Calculated results with some random noise added

According to approximate HSE06, N on O's site next to Sr on Hf's site in monoclinic HfO2 (remark: the host may rearrange around N_O–Sr_Hf(+4); N_O–Sr_Hf(+4) may not be converged) has a location of ε(+4/+3) above the valence band edge of 0.2 eV.
At the approximate HSE06 level, a complex of S in place of one C atom and S substituting for C in 4H-SiC (remark: S_C–S_C(+4) may not be converged) shows a location of ε(+4/+3) above the valence band edge of 1.79 eV.